Crystal	Method	Electron injection barrier [eV]
Rh(001) on Ta2O5(100) (B-type pentoxide structure)	ML-r2SCAN+rVV10 with HSE06 band edges	1.36
SrO-ended SrTiO₃ (001)/Cd (0001) interface	ML-r2SCAN+rVV10 with HSE06 band edges	1.04
ZnGa₂O₄ (001)/Ir (111) interface	ML-r2SCAN+rVV10 with HSE06 band edges	1.54
BaO (001)/Mo (110) interface	ML-r2SCAN+rVV10 with HSE06 band edges	0.49
CdF₂ (111)/In (101) interface	ML-r2SCAN+rVV10 with HSE06 band edges	0.13
ZnTiO₃ (10−14)/Rh (001) interface	ML-r2SCAN+rVV10 with HSE06 band edges	1.76
Al(111) on Pb-ended PbTiO3(100) (tetragonal perovskite structure)	ML-r2SCAN+rVV10 with HSE06 band edges	0.82
MgF₂ (100)/In (101) interface	ML-r2SCAN+rVV10 with HSE06 band edges	1.94
Mo(110) on AlN(10−10) (wurtzite structure)	ML-r2SCAN+rVV10 with HSE06 band edges	2.79
rutile-structured GeO₂ (100)/Pd (111) interface	ML-r2SCAN+rVV10 with HSE06 band edges	0.00
Y₂SiO₅ (−111)/Ce (001) interface	ML-r2SCAN+rVV10 with HSE06 band edges	1.79
CuZn(110) on SiO2(110) (rutile structure)	ML-r2SCAN+rVV10 with HSE06 band edges	3.31
BaWO₄ (001)/Al (001) interface	ML-r2SCAN+rVV10 with HSE06 band edges	1.36
ZnO (11−20)/NiAl (110) interface	ML-r2SCAN+rVV10 with HSE06 band edges	-0.07
CaTiO₃ (001)/Cu (111) interface	ML-r2SCAN+rVV10 with HSE06 band edges	0.26
PbF₂ (111)/Ir (111) interface	ML-r2SCAN+rVV10 with HSE06 band edges	2.92
Pt3Sn(111) on YVO4(100) (zircon structure)	ML-r2SCAN+rVV10 with HSE06 band edges	0.66
La(111) on TiO2(101) (anatase structure)	ML-r2SCAN+rVV10 with HSE06 band edges	0.06
BaO (001)/Rh (001) interface	ML-r2SCAN+rVV10 with HSE06 band edges	1.45
Sn(100) on AlF3(11−20) (rhombohedral trifluoride structure)	ML-r2SCAN+rVV10 with HSE06 band edges	1.35
Al₂SiO₅ (101)/Ta (110) interface	ML-r2SCAN+rVV10 with HSE06 band edges	2.50
LaOCl (001)/Pb (111) interface	ML-r2SCAN+rVV10 with HSE06 band edges	1.47
MgGa₂O₄ (001)/Mg (0001) interface	ML-r2SCAN+rVV10 with HSE06 band edges	0.50
CaWO₄ (001)/Hf (0001) interface	ML-r2SCAN+rVV10 with HSE06 band edges	1.00
polar orthorhombic hafnia-structured HfO₂ (210)/Al₃Sc (111) interface	ML-r2SCAN+rVV10 with HSE06 band edges	1.99
KTaO₃ (110)/Rh (111) interface	ML-r2SCAN+rVV10 with HSE06 band edges	0.07
corundum-structured In₂O₃ (11−20)/Bi (0001) interface	ML-r2SCAN+rVV10 with HSE06 band edges	-0.42
Pd(111) on TiO2-ended SrTiO3(001) (cubic perovskite structure)	ML-r2SCAN+rVV10 with HSE06 band edges	0.79
SrO (001)/Mg (0001) interface	ML-r2SCAN+rVV10 with HSE06 band edges	1.41
TiN(001) on Al2O3(100) (β-gallia structure)	ML-r2SCAN+rVV10 with HSE06 band edges	1.46
Ag(001) on BN(0001) (layered boron nitride structure)	ML-r2SCAN+rVV10 with HSE06 band edges	2.68
YOF (0001)/Au (001) interface	ML-r2SCAN+rVV10 with HSE06 band edges	3.90